These calculated values have been blurred a little, so none is exact

A complex of lutetium at the hafnium position and lutetium at the hafnium position in monoclinic hafnium dioxide (space group P2_1/c, monoclinic) was studied in approximate hybrid DFT (HSE06) (remark: the host may rearrange around Lu_Hf–Lu_Hf(0)), where its transition level above valence band (0/-2) equals 1.2 eV.